Values estimated by a neural network (not simulated directly).

ML-r²SCAN+rVV10 gives AlRa2SbSe6 (P2/m, monoclinic) (T = 300 K) a thermal-conductivity-weighted median phonon group velocity of 1.47 km s⁻¹.

ML-r²SCAN+U gives MgMn(SeO4)2 (I-4m2) (at 300 K) a thermal-conductivity-weighted median phonon group velocity of 2.62 km s⁻¹.

ML-r²SCAN+rVV10 gives CsYBeSe3 (P42/mcm) (at 300 K) a thermal-conductivity-weighted median phonon group velocity of 1.80 km s⁻¹.

ML-DFT-r2SCAN gives K4Li2SeO6 (P21/c) (at 300 K) a thermal-conductivity-weighted median phonon group velocity of 2.52 km s⁻¹.

ML-DFT-r2SCAN predicts that CrGeO4H (P21, monoclinic) (T = 300 K) has a thermal-conductivity-weighted median phonon group velocity of 4.37 km s⁻¹.

ML-DFT-r2SCAN predicts that AuZnF6 (R-3) (at 300 K) has a thermal-conductivity-weighted median phonon group velocity of 2.41 km s⁻¹.

ML-r²SCAN+U predicts that CoMgPbF6 (P1, triclinic) (T = 300 K) has a thermal-conductivity-weighted median phonon group velocity of 1.90 km s⁻¹.

ML-DFT-r2SCAN gives Sc2Te4O11 (C2/c, monoclinic) (T = 300 K) a thermal-conductivity-weighted median phonon group velocity of 2.51 km s⁻¹.

ML-r²SCAN+rVV10 gives Mg3Te2S (I4/mmm, tetragonal) (T = 300 K) a thermal-conductivity-weighted median phonon group velocity of 2.66 km s⁻¹.

ML-DFT-r2SCAN predicts that OsTl2Cl2F4 (C2/m, monoclinic) (T = 300 K) has a thermal-conductivity-weighted median phonon group velocity of 1.29 km s⁻¹.

ML-DFT-r2SCAN gives HfNbP3O12 (Cc, monoclinic) (T = 300 K) a thermal-conductivity-weighted median phonon group velocity of 2.09 km s⁻¹.

ML-DFT-r2SCAN gives Zn4P6N12S (I-43m) (at 300 K) a thermal-conductivity-weighted median phonon group velocity of 4.18 km s⁻¹.